Q: What does ML-r²SCAN give for a (100) slab of tetragonal Pd2PtCu5 in I4/mmm?
A: The surface energy per unit area is 1.80 J m⁻².